Estimates, from a fitted model

# ML-estimated α_L [ppm/K]; ML-estimated temperature of fusion [K]; ML-estimated atomic volume [Å³]; ML-estimated energy of formation [eV per atom]; ML-estimated thermal conductivity [W/(m K)]
TePdO4 is 8.2 1090 12.65 -0.90 9.4
P4H is 16.2 559 19.25 0.04 8.5
Mg0.3Sr0.7O is 12.5 2184 14.90 -3.04 3.87
Ge2MnRh5B2 (P4/mbm) is 10.8 1545 12.51 -0.51 10.1
Na0.98Fe0.71Co0.29O2 is 10.6 1410 10.78 -1.75 4.87
Na3HfAg2F9 is 25.3 875 13.76 -2.84 0.83
Zr2IrS is 8.2 2151 18.15 -1.30 9.4
Ta4O5 is 5.9 2317 11.66 -2.33 5.7
Fe2S3 (C2/m) is 19.8 1182 15.85 -0.54 5.0
As3Pb2FO6 is 18.0 935 16.40 -1.48 1.04
Ti0.75Zr0.25N0.935 is 9.0 3099 10.33 -1.82 48.3
K0.7Na0.3CrSi2O6 is 9.3 1751 11.67 -2.83 3.70
Ta0.96Zr0.04C0.98 is 6.9 4021 11.08 -0.75 46.7
SrFe8Te7Se2 is 18.1 1185 22.3 -0.38 1.06
Al2Mo is 9.8 1892 14.99 -0.29 9.4
Sr0.98Ba0.02Al2Si2O8 is 6.1 1913 13.54 -3.39 2.54